These calculated values have been blurred a little, so none is exact

With approximate HSE06, we obtain for a complex of Sr at a La site and Sr substituting for La in hexagonal La2O3 (remark: the host may rearrange around Sr_La–Sr_La(0)) a binding energy (positive if they attract) (between neutral defects) of 0.91 eV.
With approximate HSE06, we obtain for Hf on the Al site paired with Mg replacing an Al atom in rhombohedral LaAlO3 (space group R-3c) a position of the +1/0 level above the VBM of 0.23 eV.
With approximate HSE06, we obtain for the Mg_Si-Si_N complex in β-Si3N4 an equilibrium binding energy at the valence band's top of 9.13 eV.
With approximate r2SCAN, we obtain for C_int(0) in BN (hexagonal, unpaired electrons: 2) a rate-limiting migration barrier (within the (0 0 1) plane) of 0.68 eV.
With approximate HSE06, we obtain for Ge on Al's site next to interstitial H in wurtzite AlN (space group P63mc) a E(0/-2) − E_VBM of 4.87 eV.
With approximate HSE06, we obtain for a Ga_Al substitution beside C at an Al site in alpha-Al2O3 (remark: C_Al–Ga_Al(-4) has rearranged away from the named sites; the host may rearrange around C_Al–Ga_Al(-4); C_Al–Ga_Al(-4) may not be converged; C_Al–Ga_Al(-5) can rearrange into a lower defect; C_Al–Ga_Al(-5) has rearranged away from the named sites; the host may rearrange around C_Al–Ga_Al(-5); some electrons of C_Al–Ga_Al(-5) may be the host's own; C_Al–Ga_Al(-5) may not be converged) a ε(-4/-5) above the valence band maximum of 7.92 eV.
Calculations on a complex of niobium on the hafnium site and the oxygen vacancy in monoclinic HfO2 with approximate HSE06 yield a binding energy for all-neutral constituents of 0.57 eV.
With approximate HSE06, we obtain for a complex of B in place of one Ga atom and Mg at a Ga site in cubic GaAs a binding energy (positive if they attract) (between neutral defects) of 0.21 eV.
With approximate HSE06, we obtain for a Na_i interstitial beside Zn at a Si site in diamond cubic Si (space group Fd-3m) a neutral binding energy of 1.18 eV.
Calculations on the nearest-neighbour configuration of substitutional S on the C site and the C_Si substitutional defect in 4H-SiC with approximate HSE06 (remark: C_Si–S_C(+2) can rearrange into a lower defect; C_Si–S_C can rearrange into a lower defect) yield a fixed-charge binding energy (q = +2) of 0.49 eV.
Calculations on a vacancy left by a missing O atom in the first coordination shell of a vacant O site in rutile GeO2 (space group P42/mnm) with approximate HSE06 yield a neutral binding energy of 1.3 eV.
With approximate HSE06, we obtain for a vacancy of Be next to a vacancy of O in wurtzite BeO (space group P63mc) a transition level above valence band (+1/0) of 1.58 eV.
With approximate r2SCAN, we obtain for diffusing O interstitials carrying total charge 0 in C (diamond-cubic) a migration barrier (in all three dimensions) of 2.9 eV.
With approximate HSE06, we obtain for nitrogen on the oxygen site next to a hydrogen atom at an interstitial site in α-quartz SiO2 (space group P3221) a binding energy (positive if they attract) (Fermi level at mid-gap) of 3.53 eV.
Calculations on the Sn interstitial, q = +4 in Y3Al5O12 (garnet) with approximate r2SCAN (remark: r2SCAN's barrier changed by -0.30 eV from the smaller supercell to the larger, so it may not be converged in the cell's size; In r2SCAN a form with the displaced host atom further from the guest, or the host further rearranged, lies up to 0.2 eV below the lowest compact form) yield a migration barrier (in all three dimensions) of 2.14 eV.
With approximate HSE06, we obtain for a complex of a V_Hf vacancy and a H_i interstitial in HfZrO4 (space group Pc) (an ordered alloy) (remark: the host may rearrange around v_Hf–H_i(+1); the host may rearrange around v_Hf–H_i(0)) a E(+1/0) − E_VBM of 1.38 eV.